{"formula": "bcc vanadium(110) contact on tetragonal silver aluminum selenide (110)", "xc": "ML-r²SCAN+rVV10 with HSE06 band edges", "remark": "this method failed a lab check", "electron barrier height [eV]": 0.26}